Learned estimates of DFT results for known or invented materials (not simulated directly)

Calculations on cubic Cs3BiTe3 in P213 with ML-r2SCAN+rVV10 (remark: without LO-TO splitting) yield a highest zone-center phonon of 146 cm⁻¹.

With ML-r2SCAN+rVV10 with HSE06 band edges, we obtain for a film of W (110) (Im-3m) on cubic Lu2Ti2O7 (100) (remark: this method failed a lab check) an electron barrier of 0.6 eV.

With ML-r²SCAN, we obtain for monoclinic LiCoSi2O6 in C2/c (temperature: 300) a mean lattice thermal conductivity with one isotope of each element at 300 K by the Boltzmann equation in r2SCAN of 10 W/(m K).

Calculations on amorphous Si65Ni18B9Mg8 oxynitride with 10% N with ML-r²SCAN (remark: a learned potential made the glass) yield a static dielectric constant of 5.5.